ML-r2SCAN+U+rVV10 gives GaO(OH) [Cmc21] (at 300 K) a kL (no isotope scattering) of 15.1 W/(m·K). ML-r2SCAN+U predicts that TiVSiO6 [#102] (300 K) has a kL (no isotope scattering) of 12.1 W/(m·K).